Surrogate-model predictions

At the surrogate HSE06 level, substitutional Ag on the Cu sublattice paired with Mg replacing a Cu atom in cuprite Cu2O shows a complex binding energy, Ag_Cu(0) + Mg_Cu(-1) → Ag_Cu–Mg_Cu(-1) of 0.11 eV.
At the estimated HSE06 level, the first-neighbour pair formed by a single C atom replacing N and one Mn atom in place of a host Al atom in wurtzite AlN shows a binding energy of the complex formed via C_N(+3) + Mn_Al(+2) → C_N–Mn_Al(+5) of 0.26 eV.